Estimates for ideal, clean interfaces

| Crystal | Method | Remark | W_sep [J/m²] |
|---|---|---|---|
| V(110) on OsO2(101) (rutile structure) | ML-predicted r²SCAN+rVV10 | this method has passed no lab check, and failed one on pairs that react | 5.8 |